{"formula": "BaSrCe4Sc4O14", "sg": "Fm-3", "case": "O vacancy", "xc": "ML-HSE06", "remark": "further charges may be stable", "(1+/0) CTL above the VBM [eV]": 2.00}
{"formula": "hexagonal YCuO₂", "sg": "P6₃/mmc, #194", "case": "H interstitial defect (Hᵢ)", "xc": "ML-r2SCAN with HSE06 band edges", "remark": "further charges may be stable", "(1+/0) CTL above the VBM [eV]": 1.52}